film of monoclinic SrNb₂O₆(101) on orthorhombic AlInN₂(010) [wurtzite (10-10)] by ML-r2SCAN+rVV10 (remark: this method failed a lab check) -> ideal work of separation 1.31 J m-2
BaBPO₄ (Pnma), (011) surface, from the bulk band edges by ML-r2SCAN+rVV10 -> valence band maximum below the vacuum level 5.25 eV
Ba₂BeTe₃ (Pnma) by ML-HSE06 -> ion-clamped dielectric constant 6.17
Gd3TaS7 (P1) by ML-HSE06 -> ion-clamped dielectric constant 7.67
W₅Rh₂ (I4/mmm), (001) surface by ML-r²SCAN -> work function Φ 4.68 eV
(Ca,Yb)O_x-inserted amorphous SiO₂/HfO₂ (inserted cations: 50% Ca, 50% Yb) by ML-r²SCAN (remark: a learned potential made the glass; this method failed a lab check; the HfO2 is largely crystalline) -> shift in threshold voltage -0.602 V
film of 1T-PtTe₂(0001) on tetragonal NbAs(001), fit 4 by ML-r2SCAN+rVV10 (remark: this method failed a lab check) -> ideal work of separation 2.33 J m-2
MgMoO₄·H₂O (P1̄), Mn_Mg center by ML-DD-RSH-CAM (remark: further charges may be stable) -> transition level ε(0/1-) measured from the VBM 6.99 eV
monolayer GeSe on HfTe2 by ML-r2SCAN+rVV10 with HSE06 band edges (remark: this method failed a lab check) -> φ_Bn 1.58 eV
BaZrO₃ (Pm3̄m), (111) surface by ML-r2SCAN+rVV10 -> valence band maximum below the vacuum level 4.82 eV
GeSeS (Pnna), neutral V_S center, in the sulfur-rich limit by ML-r2SCAN+rVV10 -> formation energy E_f 1.61 eV
HfCo₄Ga (F4̄3m), neutral V_Hf center, in the hafnium-rich limit by ML-r²SCAN -> formation energy E_f 2.60 eV